Estimated by a model fitted to DFT

We ran surrogate HSE on a B–O defect pair (B(Ge)–O(Si)) in zinc blende SiGe (ordered arrangement of the alloy atoms) and found that its binding energy (positive if they attract) (between neutral defects) is 1.02 eV.
When an As–Bi defect pair (As(Si)–Bi(Si)) in 4H-SiC is calculated with surrogate HSE, the binding energy (positive if they attract) (As_Si(+1) + Bi_Si(+1) → As_Si–Bi_Si(+2)) is -0.44 eV.
We ran estimated HSE on a Ge–B defect pair (Ge(B)–B(i)) in hexagonal BN and found that its binding energy (positive if they attract) (Fermi level at the conduction band's bottom) is 1.12 eV.
We ran ML-predicted HSE on a C–Nb defect pair (C(Si)–Nb(Si)) in beta-Si3N4 and found that its binding energy (positive if they attract) (C_Si(-2) + Nb_Si(-2) → C_Si–Nb_Si(-4)) is 1.25 eV.